Surrogate-model predictions

[surrogate HSE] Si (silicon), Ga–N defect pair (Ga_Si–Nᵢ): association energy (E_F at the CBM, energy cost of separating the pair) = 0 eV
[ML-predicted HSE] alpha-quartz silica, N–Zn defect pair (N_O–Zn_Si): association energy (neutral defects, energy cost of separating the pair) = 2.73 eV
[estimated r²SCAN] HfO₂ (hafnium oxide) (P2₁/c), interstitial N (Nᵢ) diffusion, monoclinic, q = -3: migration barrier = 2.32 eV
[ML-r²SCAN] C (carbon) (Fd-3m), diffusion of the Ru_C-V_C complex, diamond-cubic, q = 0: migration barrier = 8.02 eV
[ML-HSE] rhombohedral LaAlO3 (R-3c), Se on O's site next to Y on Al's site: association energy (Se_O•••• + Y_Al× ⇌ (Se_O–Y_Al)••••, energy cost of separating the pair) = 0.6 eV
[ML-estimated HSE] sapphire (alumina), Be–Fe defect pair (Be_Al–Feᵢ): association energy (Be_Al× + Feᵢ••• ⇌ (Be_Al–Feᵢ)•••, energy cost of separating the pair) = 1.39 eV
[surrogate HSE] GaAs (gallium arsenide), Ag–Li defect pair (Ag_Ga–Liᵢ) (remark: shallow levels aren't counted): ε(0/-) − E_v = 0.23 eV
[estimated HSE] β-gallium oxide, Fe–F defect pair (Fe_Ga–Fᵢ) (remark: shallow levels aren't counted): ε(0/-) − E_v = 1.53 eV
[surrogate HSE] HfZrO4 (Pc), C on Zr's site next to Na on Zr's site, an ordered alloy (remark: shallow levels aren't counted): ε(-/3-) − E_v = 1.89 eV
[ML-HSE] bixbyite In2O3 (Ia-3), Nb on In's site next to P on In's site: association energy (Nb_In•• + P_In× ⇌ (Nb_In–P_In)••, energy cost of separating the pair) = 0.7 eV
[surrogate HSE] wurtzite beryllium oxide (P6₃mc), B–Co defect pair (B_Be–Coᵢ) (remark: shallow levels aren't counted): ε(0/2-) − E_v = 7.44 eV
[estimated HSE] alpha-tin monoxide, Ta–Zr defect pair (Ta_Sn–Zr_Sn): association energy (neutral defects, energy cost of separating the pair) = 0.06 eV